Estimated by a model fitted to DFT

crystal	functional	work of separation [J/m²]
BaO(100) [Fm-3m] with a CaSnO3(10-14) [R-3] overlayer	ML-estimated r²SCAN+rVV10	0.85
I4/mmm Pa(101) on P63/mmc Pr(0001)	ML-estimated r²SCAN+rVV10	2.43